Estimates for ideal, clean interfaces

We ran estimated r2SCAN+rVV10 on cubic HfRu(100)/PbFCl-type BaHCl(001) (remark: this method failed a lab check: work of separation) and found that its work of separation is 1.06 J m⁻².

We ran estimated r2SCAN+rVV10 on cubic TbHg(100)/chalcopyrite MgGeP2(001) (remark: this method failed a lab check: work of separation) and found that its work of separation is 2.94 J m⁻².

We ran estimated r2SCAN+rVV10 on orthorhombic Cu2GeTe3(101)/rhombohedral RbDyO2(0001) (remark: this method failed a lab check: work of separation) and found that its work of separation is 0.37 J m⁻².

When cubic AlSb(110)/tetragonal CdSnAs2(101) is calculated with estimated r2SCAN+rVV10, the work of separation is 0.84 J m⁻².

When P-1 CaGe2O5(10-1) on R-3m SrCeN2(10-14) is calculated with estimated r2SCAN+rVV10, the work of separation is 1.53 J m⁻².

When Fe(110) on LiTaO3(10−10) is calculated with estimated r2SCAN+rVV10 (remark: this method failed a lab check: a work of adhesion's change between two substrates), the work of separation is 1.51 J m⁻².

When fcc Cu(100)/tetragonal Th2N2Te(103) is calculated with estimated r2SCAN+rVV10 (remark: this method failed a lab check: work of separation), the work of separation is 1.62 J m⁻².

We ran estimated r2SCAN+rVV10 on Ir(111) on Ti2N(110) (remark: this method has passed no lab check, and failed one on pairs that react) and found that its work of separation is 4.46 J m⁻².

When Fm-3m Th(100) on P-3m1 La2O3(0001) is calculated with estimated r2SCAN+rVV10 (remark: this method failed a lab check: work of separation), the work of separation is 1.54 J m⁻².

We ran estimated r2SCAN+rVV10 on fcc Cu(111)/rhombohedral HgIn(11-20) and found that its work of separation is 1.95 J m⁻².

When L21 Co2FeGa(100)/orthorhombic PbZrO3(001) is calculated with estimated r2SCAN+rVV10 (remark: this method failed a lab check: work of separation), the work of separation is 2.28 J m⁻².

When I4/mmm NbPd3(112) on Fm-3m Pt(111) is calculated with estimated r2SCAN+rVV10, the work of separation is 4.9 J m⁻².

We ran estimated r2SCAN+rVV10 on P21/m ZrS3(001) on Pa-3 ZnSe2(110) and found that its work of separation is 0.26 J m⁻².

We ran estimated r2SCAN+rVV10 on pyrochlore La2Zr2O7(110)/cubic InAs(110) and found that its work of separation is 0.51 J m⁻².

We ran estimated r2SCAN+rVV10 on cubic NiAl(110)/tetragonal ZnSnAs2(110) (remark: this method failed a lab check: work of separation) and found that its work of separation is 1.61 J m⁻².

When tetragonal Ti2N(111)/hexagonal Nb2AlC(10-10) is calculated with estimated r2SCAN+rVV10, the work of separation is 2.61 J m⁻².

We ran estimated r2SCAN+rVV10 on cubic FeSi(100)/cubic CsF(110) and found that its work of separation is 0.67 J m⁻².

When orthorhombic Ta5B6(010)/TiSi2(001) (Cmcm) is calculated with estimated r2SCAN+rVV10, the work of separation is 4.09 J m⁻².

We ran estimated r2SCAN+rVV10 on γ′-Cu3Al(100)/trigonal TiTe2(0001) and found that its work of separation is 0.87 J m⁻².

When monazite-type LaVO4(010)/chalcopyrite MgGeAs2(110) is calculated with estimated r2SCAN+rVV10, the work of separation is 0.9 J m⁻².

When hexagonal Nb3S4(10-10)/antifluorite Ir2P(110) is calculated with estimated r2SCAN+rVV10, the work of separation is 2.14 J m⁻².

We ran estimated r2SCAN+rVV10 on fcc Pd(110)/orthorhombic BaBr2(101) (remark: this method failed a lab check: work of separation) and found that its work of separation is 0.88 J m⁻².

We ran estimated r2SCAN+rVV10 on perovskite SrBiO3(10-1)/cubic AlSb(110) and found that its work of separation is 2.32 J m⁻².

We ran estimated r2SCAN+rVV10 on fcc Cu(111)/MAX-phase Zr2InN(0001) and found that its work of separation is 3.96 J m⁻².

When orthorhombic Mo2C(111)/hexagonal CdS(11-20) is calculated with estimated r2SCAN+rVV10 (remark: this method failed a lab check: work of separation), the work of separation is 2 J m⁻².

When D88 Ti5Si3(10-11)/tetragonal ZnF2(110) is calculated with estimated r2SCAN+rVV10 (remark: this method failed a lab check: work of separation), the work of separation is 2.44 J m⁻².

We ran estimated r2SCAN+rVV10 on monoclinic In2Ge2O7(010)/orthorhombic Ag3PS4(010) and found that its work of separation is 0.6 J m⁻².

When tetragonal CoSn2(100)/orthorhombic BaPdS2(110) is calculated with estimated r2SCAN+rVV10 (remark: this method failed a lab check: work of separation), the work of separation is 0.74 J m⁻².

When Pm-3m VRh3(100) on Fd-3m ZrMo2(100) is calculated with estimated r2SCAN+rVV10, the work of separation is 5.25 J m⁻².

We ran estimated r2SCAN+rVV10 on fluorite-type NiSi2(110)/cubic NaCl(110) (remark: this method failed a lab check: work of separation) and found that its work of separation is 0.47 J m⁻².

When hexagonal NbAu2(10-10)/cubic Laves phase ZrW2(110) is calculated with estimated r2SCAN+rVV10, the work of separation is 5.6 J m⁻².

We ran estimated r2SCAN+rVV10 on Imma BaAg2(011) on Pm-3m Ti3AlC(111) and found that its work of separation is 1.9 J m⁻².